| Crystal | Space group | Case | Theory | Remark | Result |
|---|---|---|---|---|---|
| cobalt technetium oxide CoTc2O8 | Pc | - | ML-r2SCAN+U | - | conduction-band effective mass 7 m0 |
| NiWSiO6 | P1 | - | ML-r2SCAN+U | - | bulk elastic modulus 154 GPa |
| Nb9Al2Cr6In3Pt10 | P63/mmc | - | ML-r2SCAN | - | plasma frequency 1.6 eV |
| a-Co78Nb14In8 | - | - | ML-r2SCAN | a learned potential made the glass; the modulus is about 15% above a fully relaxed glass's | Young's modulus of elasticity 139 GPa |
| InxGa1−xAs (x = 0.5625)/ZnTe, pseudomorphic on ZnTe(001) | - | - | ML-HSE06 + SOC | this method failed a lab check | valence band step from ZnTe to In0.5625Ga0.4375As 0.2 eV |
| strontium silver platinum fluoride SrAg2PtF8 | P2/m | - | ML-r2SCAN | - | modulus of rigidity 16 GPa |
| In2TeO4(121) surface | I4/m | - | ML-r2SCAN+rVV10 | - | VBM depth below vacuum 5.6 eV |
| Y4Sn3Pb15Se6S18 | Cmc2_1 | - | ML-r2SCAN+rVV10 | - | E_f -1.0 eV per atom |
| GaSb/InxAl1−xAs (x = 0.375), pseudomorphic on In0.1875Al0.8125Sb(001) | - | - | ML-HSE06 + SOC | this method failed a lab check | valence band step from In0.375Al0.625As to GaSb 0.6 eV |
| Rh-Zn compound Rh2Zn3 | P-3m1 | - | ML-r2SCAN | - | modulus of rigidity 52 GPa |
| strontium palladium gold phosphide Sr2PdAuP2 | P-6m2 | - | ML-r2SCAN | - | plasma frequency 3.8 eV |
| Ba2YNbO6 | C2/m | at 300 K | ML-r2SCAN | - | lattice thermal conductivity κ_l in the absence of isotopic disorder 1.9 W/mK |